Approximate values from a learned model for known or invented materials:

orthorhombic Bi2O6S in Ccce, absolute temperature 300 K | ML-r2SCAN | phonon thermal conductivity (κph): 1.36 W/m-K